Estimated by a model fitted to DFT

| compound | space group | system | method | remark | result |
|---|---|---|---|---|---|
| diamond-cubic germanium | Fd-3m | fluorine at a substitutional site neighboring carbon at a substitutional site | ML-predicted HSE06 | - | association energy for C_{Ge}^{0} + F_{Ge}^{-} + e⁻ → (C_{Ge}-F_{Ge})^{2-} (energy released on pairing) 0.92 eV |
| wurtzite gallium(III) nitride | - | gallium self-interstitial neighboring lithium incorporated on the gallium sublattice | estimated HSE06 | - | association energy for n-type limit, EF = Ec (energy released on pairing) 3.19 eV |
| Si2N2O | Cmc21 | Cl on O's site next to O on N's site | ML-HSE06 | - | association energy for Cl_{O}^{-} + O_{N}^{+} → (Cl_{O}-O_{N})^{0} (energy released on pairing) 1.71 eV |
| 2H-tungsten diselenide | P63/mmc | oxygen incorporated on the selenium sublattice neighboring lanthanum incorporated on the tungsten sublattice | ML-HSE06 | shallow levels aren't counted | (0/+) CTL above the VBM 0.09 eV |